In place of calculations or measurements, all entries below give a machine-learned model's estimate of what the named method would yield. Some random noise has been added.

If you need the best-site segregation energy (interface minus semiconductor interior) for a substitutional zinc atom at the interface between Lu and Si(111) (remark: an idealized interface), surrogate r2SCAN meta-GGA gives -2.42 eV.
If surrogate r2SCAN meta-GGA is used for the Cl_i defect at the PtGe2/Si(110) interface (remark: an idealized interface), the resulting dopant segregation energy (positive if the dopant prefers the semiconductor interior to every interface site) is -4.4 eV.
Next is the nickel interstitial at the boundary between Si(111) and a film of Zr2Cu (relaxed from COD 1524981) (remark: an idealized interface), where surrogate r2SCAN meta-GGA puts the segregation energy (minimum dopant energy over interface sites minus its energy within the semiconductor) at -1.90 eV.
Based on surrogate r2SCAN meta-GGA, the solute segregation energy (energy with the dopant at its preferred interface site less that with it in the semiconductor) for an extra fluorine atom between lattice sites at the interface of V3Si on Ge(100) (remark: an idealized interface) is estimated at -1.0 eV.
The predicted segregation energy (final minus initial energy as the dopant leaves the semiconductor interior for the best interface site) for substitutional zinc on the Ge site at the plane of contact between W and Ge(111) (remark: an idealized interface), using surrogate r2SCAN meta-GGA, is -0.67 eV.
Estimated minimum segregation energy (interface minus semiconductor interior, at the most favourable site) for a single manganese interstitial at an interface site in the Fe3Si/SiGe(110) stack (remark: an idealized interface) (surrogate r2SCAN meta-GGA): about -3.1 eV.
Question: For the Zr_i defect where Gd meets Si(100) (remark: an idealized interface), what is the bulk-to-interface segregation energy in surrogate r2SCAN meta-GGA? Answer: about -1.25 eV.
Modelling one carbon atom in an interstitial position placed at the Ir-on-SiGe(110) interface (remark: an idealized interface) with surrogate r2SCAN meta-GGA, one finds that the segregation energy (final minus initial energy as the dopant leaves the semiconductor interior for the best interface site) is -3.5 eV.
